Crystal & Symmetry & Theory & Remark & Log moment slope with log volume \\
\hline
YCu5Ag4 intermetallic & #123 & ML-DFT (r2SCAN) & - & 0.50 \\
europium chromium phosphide (EuCr2P2) & #139 & ML-DFT (r2SCAN) & - & 0.34 \\
lead vanadium titanium oxide (PbVTiO5) & #15 & ML-r2SCAN+U & - & 0.21 \\
W6CoAs2 & I-43m & ML-DFT (r2SCAN) & - & 5.68 \\
Mn4GaFe12Pd intermetallic & #2 & ML-DFT (r2SCAN) & - & 0.62 \\
TiMnAl2Ge3PbO13 & #31 & ML-r2SCAN+U & - & 0.07 \\
IrNi6Rh intermetallic & #123 & ML-DFT (r2SCAN) & - & 1.22 \\
sodium manganese fluoride (Na3MnF7) & #127 & ML-r2SCAN+U & - & 0.07 \\
Sr2RuCu3Sn4 & P-4m2 & ML-DFT (r2SCAN) & - & 2.89 \\
YFeRhGa2 intermetallic & #99 & ML-DFT (r2SCAN) & - & 0.72 \\
TiPt6Cu5 & Cmmm & ML-DFT (r2SCAN) & - & 3.18 \\
LaV3(PO4)4 & Pm & ML-r2SCAN+U & - & 0.07 \\
TiSiNiIn & #216 & ML-DFT (r2SCAN) & - & 4.35 \\
strontium manganese iridium oxide (Sr7MnIr2O12) & #155 & ML-r2SCAN+U & - & 0.13 \\
Co3ZnHf4 & P4/mmm & ML-DFT (r2SCAN) & - & 1.39 \\
Bi5Hg2Ni10Mg3O30 & #187 & ML-r2SCAN+U & - & 0.76 \\
Al2Pd2FeTi2In & #115 & ML-DFT (r2SCAN) & - & 1.93 \\
CuCa2P2O8 & #2 & ML-DFT (r2SCAN) & - & 0.03 \\
Ho3Co2Ni7 intermetallic & #166 & ML-DFT (r2SCAN) & 4f moments left out & 1.09 \\
Y4ZrRu5 & P4/mmm & ML-DFT (r2SCAN) & - & 4.99 \\
WMn3Ti2S2O16 & #1 & ML-r2SCAN+U & - & 0.07 \\
Zr5Nb4FeGeB4 & P4/mcc & ML-DFT (r2SCAN) & - & 2.07 \\
gadolinium molybdenum oxide (Gd3MoO7) & #62 & ML-r2SCAN+U & - & 0.07 \\
platinum cobalt germanide (PtCo6Ge) & #187 & ML-DFT (r2SCAN) & - & 0.75 \\
NbOsNiRu intermetallic & #12 & ML-DFT (r2SCAN) & - & 8.25 \\
Ni2Pr2La6Ge11C & #47 & ML-DFT (r2SCAN) & 4f moments left out & 1.87 \\
V4Cr2GaBi intermetallic & #215 & ML-DFT (r2SCAN) & - & 2.69 \\
Mn3Se2S4 & #156 & ML-r2SCAN+rVV10 & - & 0.23 \\
Cr5AsGe2 & #140 & ML-DFT (r2SCAN) & - & 1.28 \\
cobalt nickel silicide (CoNiSi2) & #4 & ML-DFT (r2SCAN) & - & 2.50 \\
ruthenium boride (Ru5B6) & #65 & ML-DFT (r2SCAN) & - & 4.67 \\
strontium iron titanium oxide (Sr3FeTi2O9) & #164 & ML-r2SCAN+U & - & 0.34 \\